Estimated by a model fitted to DFT

2H-WSe2, interstitial hydrogen adjacent to a substitutional manganese impurity at the tungsten site / estimated HSE06 / association energy for neutral pair from neutral constituents (positive means attraction) 0.94 eV
molybdenite (MoS2) (P63/mmc), substitutional manganese impurity at the molybdenum site adjacent to a substitutional gallium impurity at the molybdenum site / surrogate HSE06 / association energy for neutral pair from neutral constituents (positive means attraction) 0.72 eV
m-ZrO2, interstitial copper adjacent to a substitutional nitrogen impurity at the oxygen site / ML-HSE06 (remark: shallow levels aren't counted) / (4+/6+) thermodynamic transition level above the valence band edge 1.14 eV
3C-SiC (F-43m), Be on Si's site next to interstitial H / surrogate HSE06 (remark: shallow levels aren't counted) / (-/0) thermodynamic transition level above the valence band edge 0.45 eV